Task: estimate the ML-r2SCAN meta-GGA result for Mg<sub>6</sub>ZnIn<sub>3</sub> (P2<sub>1</sub>/m).
Answer: bulk modulus B<sub>0</sub> 46 GPa

Task: estimate the ML-r2SCAN+rVV10 result for Zn2BeTe3 (Cc).
Answer: bulk modulus B<sub>0</sub> 55 GPa

Task: estimate the ML-r2SCAN meta-GGA result for Y<sub>6</sub>GeSb<sub>2</sub>As<sub>6</sub> (P3m1).
Answer: bulk modulus B<sub>0</sub> 71 GPa

Task: estimate the ML-r2SCAN meta-GGA result for Rb<sub>4</sub>WO<sub>5</sub> (P2<sub>1</sub>/c).
Answer: bulk modulus B<sub>0</sub> 32 GPa

Q: What does ML-r2SCAN meta-GGA give for AgCuZnSiTe4 (I-4)?
A: The bulk modulus B<sub>0</sub> is 52 GPa.

Q: What does ML-r2SCAN meta-GGA give for Nb<sub>4</sub>V<sub>2</sub>SiN<sub>7</sub> (P4/nmm)?
A: The bulk modulus B<sub>0</sub> is 299 GPa.

Q: What does ML-r2SCAN meta-GGA give for Ba<sub>24</sub>Mg<sub>8</sub>Zn<sub>7</sub>Cu (Cmcm)?
A: The bulk modulus B<sub>0</sub> is 14 GPa.

Task: estimate the ML-r2SCAN meta-GGA result for HfFeSi<sub>3</sub> (Pnma).
Answer: bulk modulus B<sub>0</sub> 158 GPa

Task: estimate the ML-r2SCAN meta-GGA result for Cu<sub>2</sub>ZnO<sub>4</sub> (R3m).
Answer: bulk modulus B<sub>0</sub> 173 GPa

Task: estimate the ML-r2SCAN meta-GGA result for PdO (palladium oxide) (Aem2).
Answer: bulk modulus B<sub>0</sub> 171 GPa

Task: estimate the ML-r2SCAN meta-GGA result for Nd2BTe (Cmcm).
Answer: bulk modulus B<sub>0</sub> 63 GPa

Q: What does ML-r2SCAN meta-GGA give for AuSc<sub>4</sub>N<sub>3</sub> (P6<sub>3</sub>/mmc)?
A: The bulk modulus B<sub>0</sub> is 163 GPa.